About these data: all values are estimated by a machine-learned model of the named method and are neither calculated nor measured. Some random noise has been added.

For one N atom in an interstitial position adjacent to Co substituting for Si in silicon, the pair binding energy (neutral charge states, negative if unbound) at the ML-predicted HSE06 level of theory is 1.67 eV.
Q: What is the ML-predicted HSE06 binding energy (energy released when two neutral defects form a neutral pair) for the nearest-neighbour pair of substitutional O on the S site and a single Ta adatom in monolayer MoS2? A: about 1.3 eV.
Note on Nb(110) in contact with ζ-Fe2N-type V2C(111) across an interface containing Al impurities at 1.2e15 cm⁻² (remark: this method has passed no lab check, and failed one on pairs that react): impurity-modified work of separation with ML-predicted r2SCAN+rVV10 is about 3.77 J/m2.
Going by ML-predicted HSE06, the neutral-state binding energy for bulk 2H-WSe2 containing Mo on the W sublattice and a single Te atom replacing Se as nearest neighbours should be 0.4 eV.
ML-predicted r2SCAN puts the impurity-modified work of separation for Cu(111)/Al-ended 211 MAX-type Nb2AlC(0001) with O impurities at 6.7e14 cm⁻² between film and substrate (remark: not checked against measurements) at about 1.5 J/m².
Next is a film of Tl(0001) on B-ended CuAl2-type W2B(001) with 1.1e15 O atoms per square centimetre at the interface (remark: this method has passed no lab check, and failed one on pairs that react), where ML-predicted r2SCAN+rVV10 puts the separation energy per unit area (after relaxation, impurity kept on the side that minimizes the energy) at 0.8 J/m².
The ML-predicted r2SCAN data give the dopant segregation energy (best interface site relative to the semiconductor interior, negative if the interface is preferred) for substitutional N at the Si(110) face beneath a layer of Gd3Si5 (remark: an idealized interface) as -3.0 eV.
The ML-predicted HSE06 prediction for the neutral-pair binding energy of the 1NN complex of a single H interstitial with an extra Co atom between lattice sites in InGaAs2 is about 1.9 eV.
Within the ML-predicted HSE06 approximation, the pair dissociation energy (energy needed to split the neutral pair into isolated neutral defects) for Sc2O3 (Ia-3) with the Br-on-O substitution sitting right next to Te on the O sublattice takes the value -0.1 eV.
The ML-predicted r2SCAN data give the interface segregation energy (referenced to the dopant inside the semiconductor, negative if the best interface site attracts it) for an interstitial Zr atom placed at the Lu-on-Si(110) interface (remark: an idealized interface) as -2.6 eV.
